Estimates, from a fitted model

Columns: ML-estimated lattice constant a [nm]; ML-estimated Young's modulus E [GPa]
Co0.07Mn0.93Cr2O4 (#227) = 0.87 181
Mo3Os0.87Ru0.13 (#223) = 0.508 340
Co2Mo3O12Rb2 (#198) = 0.72 46.0
Ga4Pb4S12Si (#114) = 0.93 48.1
In2Pd2Tb (#139) = 0.541 80
Li0.8415Ag0.0085Mn0.075TaO3 (#161) = 0.556 199
AuHoSi (#186) = 0.428 144
BaGe2Rh2 (#139) = 0.426 108